# Neural-network predictions for real and hypothetical materials (not simulated directly)

GaHo3 in P63/mmc, hexagonal was studied in ML-DFT (r2SCAN), where its compression modulus equals 54 GPa.
Within ML-DFT (r2SCAN), neutral V_O in Ba6O8U in Fm-3m, cubic (O-rich) is found to have a formation enthalpy of 6.35 eV.
Within ML-r²SCAN+rVV10 with HSE06 band edges, the TiN(110)/monolayer ZrS3 junction (remark: this method failed a lab check) is found to have an n-type barrier height of 0.20 eV.
Ba6Nb2O15Y2 in Fdd2, orthorhombic was studied in ML-DFT (r2SCAN), where its ΔEf equals -3.16 eV/atom.